Approximate values from a learned model for possibly hypothetical materials (not calculations)

formula  functional  remark  electron barrier from the first layer into the second [eV]
LaGaO3–NaTaO3 heterointerface (substrate: GdScO3(001))  an ML model of a dielectric-dependent hybrid with spin–orbit coupling  this method failed a lab check  -1.55
BiAl0.5Sc0.5O3/YLuO3 on PrScO3(001)  an ML model of a dielectric-dependent hybrid with spin–orbit coupling  this method failed a lab check  2.93
SrSnO3/Ba0.5Sr0.5GeO3 on SrTiO3(001)  an ML model of a dielectric-dependent hybrid with spin–orbit coupling  this method failed a lab check  -2.25
β-AlGaO3–β-Ga2O3 heterointerface (substrate: β-Al0.5Ga1.5O3(001))  an ML model of a dielectric-dependent hybrid with spin–orbit coupling  this method failed a lab check  -0.95
β-Al1.25In0.25Ga0.5O3–β-AlGa0.75In0.25O3 heterointerface (substrate: β-Al0.75Ga1.25O3(−201))  an ML model of a dielectric-dependent hybrid with spin–orbit coupling  this method failed a lab check  -0.14
NaSbO3–Ag0.5K0.5NbO3 heterointerface (substrate: K0.5Na0.5NbO3(001))  an ML model of a dielectric-dependent hybrid with spin–orbit coupling  this method failed a lab check  0.65
LaYO3–Pb0.5Ba0.5TiO3 heterointerface (substrate: BaSn0.5Ti0.5O3(001))  an ML model of a dielectric-dependent hybrid with spin–orbit coupling  this method failed a lab check  -3.44
KSb0.75Nb0.25O3–BiLuO3 heterointerface (substrate: LaScO3(001))  an ML model of a dielectric-dependent hybrid with spin–orbit coupling  this method failed a lab check  2.39